Surrogate-model predictions for possibly hypothetical materials

ML-r2SCAN+U run on (100) Ra₂MnPuO₆ surface (space group No. 69) finished: surface formation energy = 0.85 J m-2
ML-r2SCAN+rVV10 run on two-layer TiOI (remark: this method failed a lab check) finished: separation energy per unit area = 0.254 J m-2
ML-HSE06 run on Ag₈Ru₃PbF₂₄ (space group No. 4) finished: estimated energy band gap = 1.92 eV
ML-r2SCAN run on Zr4Cu2In5 (space group C2/m), (510) surface finished: work function = 4.25 eV
ML-r2SCAN run on Ca₃Ta/ZrO₂ stack (remark: a learned potential made the glass; this method failed a lab check) finished: effective work function of the metal on the dielectric = 3.54 eV
ML-r2SCAN run on Hf₃B₅Bi (space group No. 187), Hf–B antisite pair, charge: 0 finished: formation energy of a close antisite pair = 6.39 eV
ML-HSE06 run on Ba₂TeF₂ (space group No. 139), Te_F (remark: further charges may be stable) finished: transition level ε(0/-1) measured from the VBM = 0.87 eV
ML-r2SCAN+U run on Mn₁₀TeH₁₆SeO₂₄ (space group No. 2) finished: hole eff. mass = 17.5 m0
ML-r2SCAN run on Co on CdTe(110) finished: interface energy per unit area = 1.97 J m-2
ML-r2SCAN run on Ta (space group Im-3m), dilute Fe solute finished: solution enthalpy referenced to the pure solute element = 0.37 eV
ML-r2SCAN+rVV10 run on Nd₂Zr₃Ga₆I₁₈Br₆ (space group No. 62) (remark: 4f levels left out) finished: estimated energy band gap = 1.63 eV
ML-r2SCAN run on YPt₂O₄ (space group No. 88) finished: estimated energy band gap = 0.00 eV
ML-r2SCAN+rVV10 run on Cs₃IO₅ (space group No. 129) finished: estimated energy band gap = 2.20 eV
ML-r2SCAN run on a-Al₀.₇₃Ta₀.₁₇Y₀.₁Ox (remark: a learned potential made the glass) finished: formation energy per atom (ΔEf) = -3.15 eV atom⁻¹
ML-r2SCAN with hybrid band edges run on Lu₀.₉Al₀.₁O₁.₅/Ge interface (remark: a learned potential made the glass; this method failed a lab check) finished: electron tunneling barrier = 2.72 eV
ML-r2SCAN run on KAl₃Sn₂Te₂ (space group No. 1) finished: average LTC at 300 K excluding isotope scattering, from r2SCAN Boltzmann transport calculations = 1.68 W m⁻¹ K⁻¹
ML-DD-RSH-CAM run on La₃Mo₄Se₁₆H (space group No. 2), Zr_La (remark: further charges may be stable) finished: transition level ε(+1/0) measured from the VBM = 1.29 eV
ML-r2SCAN run on Al₁₅InSbAs₉S₁₃ (space group No. 2) finished: ε(0) = 9.1
ML-r2SCAN run on (100) Ag₂ZnV₂O₇ surface (space group No. 136), from the bulk band edges finished: E_vac − E_VBM = 6.68 eV
ML-r2SCAN run on Hf₂TiB₂ (space group No. 71) finished: bulk modulus B = 170 GPa
ML-r2SCAN+rVV10 run on Zn₂BaSb₂ (space group No. 127) finished: plasma frequency = 1.28 eV
ML-r2SCAN run on NaBW₂O₈ (space group No. 12) finished: hole eff. mass = 3.14 m0
ML-HSE06 with spin–orbit coupling run on Al0.0625Ga0.9375As0.5625Sb0.4375/Al0.125Ga0.875As0.6875Sb0.3125 on GaAs(001) (remark: this method failed a lab check) finished: ΔEc (Al₀.₁₂₅Ga₀.₈₇₅As₀.₆₈₇₅Sb₀.₃₁₂₅ relative to Al₀.₀₆₂₅Ga₀.₉₃₇₅As₀.₅₆₂₅Sb₀.₄₃₇₅) = -0.02 eV
ML-r2SCAN+rVV10 run on C₄H₅N₃ (space group No. 36) (remark: without LO-TO splitting) finished: highest optical phonon frequency at Γ = 3341 cm⁻¹
ML-HSE06 with spin–orbit coupling run on Ge₀.₀₉₃₇₅Si₀.₉₀₆₂₅/Ge₀.₄₀₆₂₅Si₀.₅₉₃₇₅ heterostructure, coherently strained to (001)-oriented Ge (remark: this method failed a lab check) finished: ΔEc (Si₀.₅₉₃₇₅Ge₀.₄₀₆₂₅ relative to Si₀.₉₀₆₂₅Ge₀.₀₉₃₇₅) = 0.28 eV
ML-r2SCAN run on Ra₃W₂O₆N₂ (space group No. 166) finished: formation energy from the elements = -2.36 eV atom⁻¹
ML-r2SCAN run on Be5P6H14 (space group Pmn21) finished: ε_elec from r2SCAN = 3.60
ML-r2SCAN run on UNi₂Si₂ (space group No. 139) finished: plasma frequency = 2.90 eV
ML-r2SCAN+rVV10 with HSE06 band edges run on MAX-phase Ti₂GaN(0001) contact to rhombohedral Ga₂O₃(0001) (remark: this method failed a lab check) finished: n-type Schottky barrier = 0.23 eV
ML-r2SCAN run on amorphous Co₀.₅₃B₀.₃₂Zr₀.₁₅ alloy (remark: a learned potential made the glass; the modulus is about 15% above a fully relaxed glass's) finished: elastic modulus (E) = 191 GPa
ML-r2SCAN run on MoRu3P2 (space group Pmn21), (120) surface finished: work function = 4.63 eV
ML-r2SCAN+rVV10 run on Zn₃Cd₃Sb₂H₆ (space group No. 5) finished: rigidity modulus = 18.4 GPa